Q: What does ML-r2SCAN meta-GGA give for K2CuH4 in I4/mmm, tetragonal?
A: The highest polar longitudinal frequency is 1574 cm-1.

Task: estimate the ML-r²SCAN and r²SCAN+rVV10 result for GaTmSe2 in R-3m, rhombohedral.
Answer: highest polar longitudinal frequency 209 cm-1

Task: estimate the ML-r2SCAN meta-GGA result for Ag2Nb4O11 in R-3c, rhombohedral.
Answer: highest polar longitudinal frequency 873 cm-1

Q: What does ML-r²SCAN and r²SCAN+rVV10 give for SbAsO3 in P21/c?
A: The highest polar longitudinal frequency is 801 cm-1.

Task: estimate the ML-r2SCAN meta-GGA result for Fe2Cu2PSe2S2N in Cmc2_1, orthorhombic.
Answer: highest polar longitudinal frequency 843 cm-1

Task: estimate the ML-r²SCAN+U and HSE06 result for Fe3Ta2O8 in P2_1/c, monoclinic.
Answer: highest polar longitudinal frequency 829 cm-1

Q: What does ML-r²SCAN+rVV10 and r²SCAN give for SrSe3 in P-42_1m, tetragonal?
A: The highest polar longitudinal frequency is 251 cm-1.

Q: What does ML-r²SCAN+U and HSE06 give for MgCo4O8 in R-3m, rhombohedral?
A: The highest polar longitudinal frequency is 719 cm-1.

Q: What does ML-r2SCAN meta-GGA give for K12AlIn3As8 in P-3, trigonal?
A: The highest polar longitudinal frequency is 348 cm-1.

Task: estimate the ML-r2SCAN meta-GGA result for Rb3Nb5O14 in P31m, trigonal.
Answer: highest polar longitudinal frequency 933 cm-1

Task: estimate the ML-r²SCAN+rVV10 and r²SCAN result for Ba3In6Ga8Se18S2 in Pnma, orthorhombic.
Answer: highest polar longitudinal frequency 340 cm-1

Q: What does ML-r²SCAN+U and HSE06 give for Rb2Na6U3F22 in P-1?
A: The highest polar longitudinal frequency is 544 cm-1.

Q: What does ML-r2SCAN meta-GGA give for RbZnAgGeF8 in R3m, rhombohedral?
A: The highest polar longitudinal frequency is 641 cm-1.

Q: What does ML-r²SCAN and r²SCAN+rVV10 give for Ho2AmCl5F3 in Cc, monoclinic?
A: The highest polar longitudinal frequency is 449 cm-1.

Q: What does ML-r²SCAN+rVV10 and r²SCAN give for La7AlFe2As12 in R3m, rhombohedral?
A: The highest polar longitudinal frequency is 338 cm-1.

Task: estimate the ML-r2SCAN meta-GGA result for Ag4HgSi2O7 in Cc, monoclinic.
Answer: highest polar longitudinal frequency 1017 cm-1

Q: What does ML-r2SCAN meta-GGA give for HfMg4GeO8 in Ima2, orthorhombic?
A: The highest polar longitudinal frequency is 794 cm-1.

Q: What does ML-r²SCAN and r²SCAN+rVV10 give for CsTmSiO4 in P212121?
A: The highest polar longitudinal frequency is 1041 cm-1.

Task: estimate the ML-r2SCAN meta-GGA result for Fe2In2TeS3 in C2, monoclinic.
Answer: highest polar longitudinal frequency 349 cm-1

Q: What does ML-r2SCAN meta-GGA give for TaTiNbO7 in Cmm2, orthorhombic?
A: The highest polar longitudinal frequency is 918 cm-1.

Q: What does ML-r²SCAN+rVV10 and r²SCAN give for TlMoPHWS7 in P-1?
A: The highest polar longitudinal frequency is 1678 cm-1.

Q: What does ML-PBEsol+U give for Tm5Mn2O12 in Pc, monoclinic?
A: The highest polar longitudinal frequency is 738 cm-1.

Task: estimate the ML-r²SCAN+rVV10 and r²SCAN result for Ba8Ge2PdSe5S4 in P-1, triclinic.
Answer: highest polar longitudinal frequency 307 cm-1

Q: What does ML-r2SCAN meta-GGA give for SrLuCuTe3 in Cmcm?
A: The highest polar longitudinal frequency is 177 cm-1.

Q: What does ML-r²SCAN+rVV10 and r²SCAN give for BaZn7Pd8S16 in Cmcm, orthorhombic?
A: The highest polar longitudinal frequency is 386 cm-1.

Q: What does ML-r²SCAN and HSE06 give for CsRbEuNbO5 in P4/nmm, tetragonal?
A: The highest polar longitudinal frequency is 829 cm-1.

Q: What does ML-r2SCAN meta-GGA give for KRbY2S4 in P1, triclinic?
A: The highest polar longitudinal frequency is 332 cm-1.

Q: What does ML-r²SCAN and r²SCAN+rVV10 give for CdZn2S3 in Cc, monoclinic?
A: The highest polar longitudinal frequency is 343 cm-1.

Q: What does ML-r²SCAN+U and HSE06 give for Tl2Zn4Mn2Si4O15 in Imm2, orthorhombic?
A: The highest polar longitudinal frequency is 1096 cm-1.

Q: What does ML-r²SCAN and r²SCAN+rVV10 give for Rb2AgNbSe4 in Fddd?
A: The highest polar longitudinal frequency is 324 cm-1.

Task: estimate the ML-r²SCAN+U and HSE06 result for Mg2VTeO6 in P1, triclinic.
Answer: highest polar longitudinal frequency 807 cm-1

Q: What does ML-r²SCAN+rVV10 and r²SCAN give for Cs9Rb3In8Br9F27 in R3, rhombohedral?
A: The highest polar longitudinal frequency is 514 cm-1.